| formula | symmetry | system | method | remark | result |
|---|---|---|---|---|---|
| Li2CdSnSe4 | I-42m | - | ML-G0W0 with spin-orbit coupling | - | estimated electronic band gap 2.6 eV |
| Tb2O2Se | No. 139 | - | ML-r2SCAN | - | electron band mass 1.3 mₑ |
| Ca4SiTe2 | No. 62 | - | ML-r2SCANh | - | clamped-ion dielectric permittivity ε(∞) 8 |
| tetragonal FePt(101)/orthorhombic Si2N2O(100) Schottky contact | - | - | ML-r2SCAN+rVV10 with HSE06 band edges | this method failed a lab check | Schottky barrier to the conduction band 4.2 eV |
| K2ScSe2 | Ibam | - | ML-r2SCAN+rVV10 and HSE06 | - | static dielectric constant κ 8 |
| DyMn2Si2 | I4/mmm | (411) surface | ML-r2SCAN | - | specific surface energy 1.7 J/m² |
| Nd2In3ReSi9C2 | P3m1 | - | ML-r2SCAN+D4 | - | compression modulus 100 GPa |
| SnCd7Ag16Ge8Se32 | No. 81 | (001) surface | ML-r2SCAN | - | specific surface energy 0.3 J/m² |
| CaH2Se2O8 | No. 2 | - | ML-r2SCAN+rVV10 | - | ΔEf -1.3 eV per atom |
| Y2LaC4 | No. 12 | - | ML-r2SCAN | - | elastic shear modulus 45 GPa |
| Ta2Si(101) (CuAl2 structure)/Fe(110) interface | - | - | ML-r2SCAN+rVV10 | this method failed a lab check | W_sep 4.5 J/m² |
| Gd2Ba2O2Te3 | No. 12 | evaluated at temperature T = 300 K | ML-r2SCAN+rVV10 | - | isotope-pure lattice thermal conductivity (LTC) 2.4 W m-1 K-1 |
| Y6SiS5 | No. 12 | - | ML-r2SCAN | - | bulk resistivity at room temperature 22 μΩ cm |
| Hf0.66P0.34O1.296N0.582 glass | - | - | ML-r2SCAN+rVV10 | a learned potential made the glass | modulus of elasticity 131 GPa |
| 78.6Al2O3–21.4MgO glass (mol%) | - | - | ML-r2SCAN+rVV10 | a learned potential made the glass | per-atom formation energy -3.2 eV per atom |
| LiNaSiF6 | No. 11 | (100) surface | ML-r2SCAN+rVV10 | - | ionization potential 8.9 eV |